Calculated results with some random noise added

compound  symmetry  system  method  remark  result
wurtzite gallium nitride  P6$_3$mc, hexagonal  gallium-site vacancy next to a cadmium-for-gallium substitution  approximate DFT-HSE06  Cd_Ga–v_Ga can rearrange into a lower defect  transition level above valence band (-2/-3) 1.88 eV
HfSiO4  I41/amd  N on O's site next to P on Si's site  approximate DFT-HSE06  N_O–P_Si(-4) has rearranged away from the named sites; some electrons of N_O–P_Si(-4) may be the host's own  transition level above valence band (-2/-4) 6.8 eV
C  Fd-3m  B on C's site next to Sn on C's site  approximate DFT-HSE06  -  binding energy (positive if they attract) (B_C(-1) + Sn_C(0) + 2 h⁺ → B_C–Sn_C(+1)) 2.34 eV
ferroelectric orthorhombic hafnia  -  zirconium-for-hafnium substitution next to a titanium-for-hafnium substitution  approximate DFT-HSE06  -  binding energy (positive if they attract) (Ti_Hf(+1) + Zr_Hf(0) → Ti_Hf–Zr_Hf(+1)) 0.42 eV
diamond-cubic silicon  -  diffusion of the Te$_{\mathrm{Si}}$-V$_{\mathrm{Si}}$ complex, charge state 0, unpaired electrons: 2  approximate DFT-r2SCAN  If the spin changes on the way, to 0 unpaired electrons, the barrier in r2SCAN could be as low as 1.95 eV; If the spin changes on the way, to 0 unpaired electrons, the barrier in HSE06 could be as low as 1.97 eV  migration barrier (in all three dimensions) 1.98 eV
GeO2  P42/mnm  Cl migration by the interstitial mechanism, rutile, charge +1  approximate DFT-r2SCAN  -  migration barrier (along [0 0 1]) 1.17 eV
ordered Hf$_{0.5}$Zr$_{0.5}$O$_2$  Pc, monoclinic  zirconium-site vacancy next to a tantalum-for-hafnium substitution, ordered alloy  approximate DFT-HSE06  Ta_Hf–v_Zr can rearrange into a lower defect; v_Zr can rearrange into a lower defect  binding energy (positive if they attract) (Ta_Hf(0) + v_Zr(-4) → Ta_Hf–v_Zr(-4)) 0.45 eV
monoclinic zirconium dioxide  -  strontium-for-zirconium substitution next to a lanthanum-for-zirconium substitution  approximate DFT-HSE06  the host may rearrange around La_Zr–Sr_Zr(0); the host may rearrange around Sr_Zr(0)  binding energy (positive if they attract) (La_Zr(0) + Sr_Zr(0) → La_Zr–Sr_Zr(0)) 0.58 eV
3C-SiC  F-43m  B on C's site next to O on C's site  approximate DFT-HSE06  -  binding energy (positive if they attract) (B_C(-1) + O_C(+2) → B_C–O_C(+1)) 1.46 eV
α-quartz SiO2  P3221  Al on Si's site next to C on O's site  approximate DFT-HSE06  Al_Si–C_O(+3) may not be converged  binding energy (positive if they attract) (Al_Si(+1) + C_O(+2) → Al_Si–C_O(+3)) 5.55 eV
zinc-blende gallium arsenide  -  diffusion of the Zr$_{\mathrm{Ga}}$-V$_{\mathrm{Ga}}$ complex, charge state -2  approximate DFT-HSE06  -  migration barrier (in all three dimensions) 1.91 eV
sapphire (aluminum oxide)  -  zirconium-for-aluminum substitution next to a germanium-for-aluminum substitution  approximate DFT-HSE06  -  binding energy (positive if they attract) (Ge_Al(-1) + Zr_Al(0) → Ge_Al–Zr_Al(-1)) 0.76 eV
β-gallium(III) oxide  C2/m, monoclinic  silicon-for-gallium substitution next to a carbon-for-oxygen substitution  approximate DFT-HSE06  C_O–Si_Ga(+5) may not be converged  binding energy (positive if they attract) (Fermi level at mid-gap) -0.81 eV